# A fitted model's guesses for possibly hypothetical materials

[ML-r2SCAN with HSE06 band edges] Ba2Ni3F10 [C2/m], point defect F_i (remark: further charges may be stable): (0/-1) thermodynamic transition level above the valence band edge = 1.9 eV
[ML-DD-RSH-CAM] MnAl2O4 [Fd-3m], point defect Mn_Al (remark: further charges may be stable): (0/-1) thermodynamic transition level above the valence band edge = 3.5 eV
[ML-hybrid DFT (HSE06)] Na2PtSe2 [Cmc2_1], point defect P_Se (remark: further charges may be stable): (0/-1) thermodynamic transition level above the valence band edge = 1.2 eV
[ML-DD-RSH-CAM] P3N5 [C2/c], C on N's site (remark: further charges may be stable): (0/-1) thermodynamic transition level above the valence band edge = 2.2 eV
[ML-DD-RSH-CAM] BaIr2Sc2O7 [R32], point defect Nb_Ir (remark: further charges may be stable): (0/-1) thermodynamic transition level above the valence band edge = 3.4 eV
[ML-r2SCAN+rVV10 with HSE06 band edges] AgMg2GaSe4 [I-42m], Ag vacancy (remark: further charges may be stable): (0/-1) thermodynamic transition level above the valence band edge = 0.4 eV
[ML-r2SCAN with HSE06 band edges] CaAlO(BO3) [Ccc2], Be on B's site (remark: further charges may be stable): (0/-1) thermodynamic transition level above the valence band edge = 1.9 eV
[ML-r2SCAN with HSE06 band edges] Ba3Fe4O9 [P-1], Fe vacancy (remark: further charges may be stable): (0/-1) thermodynamic transition level above the valence band edge = 1.6 eV